crystal & method & remark & electron barrier from the first layer into the second [eV] \\
\hline
Ag$_{0.5}$Na$_{0.5}$TaO$_{3}$/SrSn$_{0.5}$Zr$_{0.5}$O$_{3}$ heterojunction, coherently strained to (001)-oriented LaAl$_{0.75}$Lu$_{0.25}$O$_{3}$ & an ML model of a dielectric-dependent hybrid+SOC & this method failed a lab check & 2.39 \\